Estimated by a model fitted to DFT

We ran surrogate r2SCAN on P diffusing interstitially in rhombohedral yttrium oxide fluoride (R$\bar{3}$m, #166) (charge state +1) and found that its migration barrier is 1.24 eV.
When Si-vacancy-assisted migration of Si-site Y in 3C-carborundum (F$\bar{4}$3m, #216) (charge state -1) is calculated with estimated HSE06, the migration barrier is 5.14 eV.